At the ML-r2SCAN+rVV10 with HSE06 band edges level, a v_Ba center in Ba5TeSe4 in Immm (at the allowed chemical potentials that minimize its formation energy) (remark: further charges may be stable) shows a formation energy with Fermi level at valence band top (charge 0) of 2.72 eV. According to ML-r2SCAN meta-GGA, La4Ta2Zn4PtO17 in P-1 has an ionic permittivity of 22.2.